Estimates, from a fitted model

Columns: ML-estimated compression modulus [GPa]; ML-estimated heat of formation [eV/atom]; ML-estimated modulus of elasticity [GPa]; ML-estimated thermal conductivity [W m⁻¹ K⁻¹]
Zr0.46H0.54S3 | 20.4 -0.72 32.7 2.1
Si3GaI3O15 | 42.5 -1.7 75 1.7
Zr2InNb | 109 -0.29 111 18
BClO | 10.4 -1.9 19.6 5.2
CsZnCl3 | 13.7 -1.9 17.7 0.61
Sr0.44SnPb0.56F4 | 35.9 -2.7 45.9 0.74
MgZn3S2O10 | 65 -1.9 79 2.1
LiCeYVO6 | 96 -3.3 120 2.3
EuNbO13Sb6 | 49.4 -2.0 69 1.5
Cr2BC | 270 -0.32 435 29
MnPt8 [I4/mmm, #139] | 255 -0.16 214 41
Cr2GeO4 | 133 -2.1 170 3.6
Ti3In | 106 -0.19 128 6.9
Tb4Se7S | 78 -1.8 95 1.7
Rb3P2Br9 | 12.9 -1.1 17.9 0.47
LaSi12Os4 [Im-3, #204] | 187 -0.43 262 8
PrRu2Sn2 | 107 -0.50 124 21
YRh4P12 | 164 -0.70 228 7.3
AgBaNi2F7 | 68 -2.6 71 1.2
AgGe2P3 [F-43m, #216] | 80 -0.07 100 4.1
Y2Hf4CN6 | 215 -1.8 378 14
ZnH2 | 23.2 0.04 39.4 5.0
MnNi(GeN2)2 | 166 -0.28 209 12
GeO | 39.6 -1.4 74 6.4